Estimates, from a fitted model

# ML-estimated band gap [electron volts]; ML-estimated volume per atom [Å³]; ML-estimated melting point [kelvin]; ML-estimated Debye temperature [K]
AuSe₀.₇S₀.₃Br: 1.7 26.7 588 121
Bi₂InSe₄Cl: 1.1 26.5 1013 178
MoSr₂O₅: 3.5 14.79 1706 367
LiH₂NbO₄: 4.3 9.37 987 472
Mn₀.₂Zn₀.₈SiN₂: 3.9 10.88 1837 679
Ga₆CdSr₅S₁₅: 3.4 23.8 1311 273
Sr₀.₉₈K₀.₀₂Cu₂O₂ (I4₁/amd): 3.3 14.82 1549 287
BeCSe: 3.4 15.97 1314 365
CdPt0.85Ge0.15F6: 3.5 13.67 826 235
Cs₂AgBiBr₅.₈I₀.₂: 2.2 36.5 814 135
Ga₁.₇Cu₀.₃S₂.₆₅: 2.6 20.6 1381 319
Fe₀.₀₈Tl₀.₉₂Br: 2.4 32.5 635 112
Rb₂AgBiBr₄.₁I₁.₉: 2.1 37.2 768 131
NaIn₅Se₀.₀₅S₇.₉₅: 2.2 22.3 1250 247
ZnMnY₂Se₅: 1.7 24.1 1501 234
CN₂O₅: 4.6 13.58 269 221
In2FeTe4: 0.9 32.1 1029 172
CsBr₃.₉₆N₀.₀₄AuO₁₂: 2.7 16.94 504 185
PrSc₀.₉₅Bi₀.₀₅O₃: 5.0 13.11 2400 503
RbAgCl2: 4.1 27.5 709 161
Na3Ga3Sn7S20: 2.5 24.3 1025 229
Nb₂Mn₂O₇: 2.6 11.75 1714 458
Mo₀.₆W₀.₄S₂ (P6̄m2): 2.0 17.83 1539 291
Cs₂F₀.₀₁I₅.₉₉NaY: 3.9 44.8 945 117